Estimates, from a fitted model

# ML-estimated C44 [GPa]; ML-estimated Young modulus [GPa]; ML-estimated volume per atom [Å³ per atom]; ML-estimated bulk modulus K [GPa]; ML-estimated thermal conductivity [W/m·K]
Cr$_2$FeAs$_3$ | 62 159 15.1 90 4.3